These calculated values have been blurred a little, so none is exact

{"formula": "wurtzite ZnO", "case": "Mg-on-Zn substitution as a nearest neighbour of an extra Zn atom between lattice sites", "xc": "approximate HSE06", "remark": "Mg_Zn–Zn_i(+2) has rearranged away from the named sites", "neutral-state association energy [eV]": -0.13}
{"formula": "polar orthorhombic HfO2", "case": "N_O-V_O complex", "xc": "approximate HSE06", "remark": "a level of N_O–v_O may be missing", "stabilization energy of the pair in N_O(+1) + v_O(+2) → N_O–v_O(+3) [eV]": 0.25}